Machine-learning estimates, not calculations

At the ML-predicted HSE06 level, phosphorus replacing an oxygen atom beside a silver atom occupying a hafnium site in monoclinic HfO2 shows a binding energy (attraction positive) for Ag_Hf(-3) + P_O(+1) → Ag_Hf–P_O(-2) of 1.92 eV. According to ML-HSE06, Y in place of one Si atom paired with an extra, interstitial O atom in α-quartz SiO2 (remark: shallow levels aren't counted) has a -1/-3 ionization level above the VBM of 5.17 eV.